Learned estimates of DFT results:

ML-r2SCAN gives a dilute Sn solute in Cu in P63/mmc an impurity solution energy relative to its pure element of 0.44 eV.
ML-r2SCAN predicts that amorphous silicon strontium oxynitride (Sr/(Si+Sr) = 0.14, N/(N+O) = 0.17) (remark: a learned potential made the glass) has a formation energy of -2.60 eV atom⁻¹.
ML-r2SCAN gives a neutral vacancy on the Y sublattice in YPtO in P4/n (Y-rich chemical potentials) a formation enthalpy of 7.41 eV.
ML-r2SCAN predicts that a MgLa/a-ZrO₂ gate stack, with 4.5 interfacial O atoms per nm² (remark: a learned potential made the glass) has a W_sep (unrelaxed) of 3.84 J/m².